Neural-network predictions for real and hypothetical materials.

| formula | symmetry | method | remark | result |
|---|---|---|---|---|
| F-43m BeTe(110) on C2/m Ni3Sn4(001) | - | ML-r²SCAN+rVV10 | this method failed a lab check | work of separation 0.86 J m-2 |
| cubic TiW(100) [bcc (100)] on top of orthorhombic SrCaSn(100) | - | ML-r²SCAN+rVV10 with HSE06 band edges | this method failed a lab check | Ec − EF at the interface 0.05 eV |
| ML WSi2N4 contacted by HfSiS | - | ML-r²SCAN+rVV10 | - | unrelaxed work of adhesion 0.32 J m-2 |
| Si(110)–LaOs2 interface, with Zn segregation | - | ML-r²SCAN with HSE06 band edges | this method failed a lab check | Ec − EF at the interface 0.45 eV |
| tetragonal MoB(001) on top of orthorhombic BaPdS2(110) | - | ML-r²SCAN+rVV10 with HSE06 band edges | this method failed a lab check | Ec − EF at the interface 0.07 eV |
| amorphous Ta51Zr18La17Hf14 oxide | - | ML-r²SCAN+rVV10 | a learned potential made the glass | ΔEf -3.38 eV/atom |
| CuZn(110) coating on V-terminated V2AlC(0001) | - | ML-r²SCAN+rVV10 | this method failed a lab check | work of separation 4.14 J m-2 |
| CaTaN2 | #166 | ML-r2SCAN meta-GGA | - | electron-phonon resistivity at 300 K 52 micro-ohm cm |
| Y2Mn17C2 | #12 | ML-r2SCAN meta-GGA | - | electron-phonon resistivity at 300 K 158 micro-ohm cm |
| AgMg2ScS4 | #65 | ML-r²SCAN+rVV10 | - | formation enthalpy -1.53 eV/atom |
| Y2Se2S | C2/m | ML-r2SCAN meta-GGA | - | electronic part of the relative permittivity at the r²SCAN level 6.17 |
| GaSb0.6875As0.3125/Ga0.3125In0.6875As, coherently strained to (001)-oriented In0.4375Al0.5625P | - | ML-HSE06 with spin–orbit coupling | this method failed a lab check | conduction-band offset (In0.6875Ga0.3125As minus GaAs0.3125Sb0.6875) -0.68 eV |